formula, symmetry, theory, formation energy [eV per atom]
monoclinic MoSmO₄Br, "C2/m, No. 12", ML-r²SCAN+rVV10, -2.66